These calculated values have been blurred a little, so none is exact

Task: estimate the approximate HSE06 result for the Hf_Al-Hf_Al pair in α-Al2O3.
Answer: position of the -1/-2 level above the VBM 7.99 eV